## SrCdPF (R-3m), (11-20) surface
ML-r²SCAN results
surface energy: 0.69 J/m²

## GeSb₂Se₆(201̄) surface (C2/c, #15)
ML-r2SCAN+rVV10 results
surface energy: 0.20 J/m²

## Sc₂V₄Fe₃C₃(010) surface (C2/c, #15)
ML-r²SCAN results
surface energy: 2.30 J/m²

## CaGa₂O₄ (monocalcium gallate) (Pnma, #62), (001) slab
ML-r²SCAN results
surface energy: 1.25 J/m²

## Hf₃SnO₈(110) surface (C2/c, #15)
ML-r²SCAN results
surface energy: 1.56 J/m²

## Zr₁₀Al₃Te₃(0001) surface (P3m1, #156)
ML-r²SCAN results
surface energy: 1.22 J/m²

## Na₃CuV₄O₁₂(101̄7) surface (R3, #146)
ML-r²SCAN results
surface energy: 0.51 J/m²

## Ce₂Ni₃Ge₅Ru(103) surface (P4/mmm, #123)
ML-r²SCAN results
surface energy: 1.28 J/m²

## Mg₆In₂IrRh(130) surface (Cmcm, #63)
ML-r²SCAN results
surface energy: 0.99 J/m²

## CsTlBi(010) surface (C222₁, #20)
ML-r²SCAN results
surface energy: 0.17 J/m²

## CrPt6Sn (P4/mmm), (211) surface
ML-r²SCAN results
surface energy: 1.72 J/m²

## Sc₉In₃Fe₁₃Pt₂(110) surface (Fmmm, #69)
ML-r²SCAN results
surface energy: 1.71 J/m²

## Pd₃IrGaGe₃(101̄4) surface (R3, #146)
ML-r²SCAN results
surface energy: 1.05 J/m²

## Ir₂Te₅(100) surface (P1̄, #2)
ML-r²SCAN results
surface energy: 0.49 J/m²

## Ca2PbZrO6 (R-3), (01-12) surface
ML-r²SCAN results
surface energy: 1.10 J/m²

## Ba₄Ir₃(114) surface (I4/mmm, #139)
ML-r²SCAN results
surface energy: 0.35 J/m²